Values estimated by a neural network for possibly hypothetical materials (not first-principles results).

ML-PBEsol + spin-orbit coupling gives the Hf-Cu-Pd compound Hf3Cu4Pd2 [P-62m] a phonon-limited resistivity at 300 K of 45 μΩ cm. ML-r2SCAN gives Ti4Fe3Ir [P4/mmm] a predicted band gap of 0.0 eV. ML-r2SCAN predicts that the nickel zinc telluride NiZnTe2 [Cm] has a hole mass of 0.7 m_e. ML-r2SCAN gives MgAg8Hg3Ge4Se8S8 [Cc] an electronic permittivity by r2SCAN of 8. ML-r2SCAN+rVV10 predicts that amorphous Te87B13 oxynitride with 82% N (remark: a learned potential made the glass) has a formation energy of -0.2 eV/atom. ML-r2SCAN gives a film of crystalline NbC on HfSiO4, with 2 interfacial O atoms per nm² (remark: a learned potential made the glass; this method failed a lab check) an effective work function of 5.4 eV. ML-HSE06 predicts that a (10-11)-oriented surface of strontium manganese arsenide SrMn2As2 [P-3m1] (from the bulk band edges) has an ionization energy of 3.8 eV. ML-r2SCAN predicts that the tin niobium oxide SnNb2O6 [P3] has a mean electron mass of 4 m_e.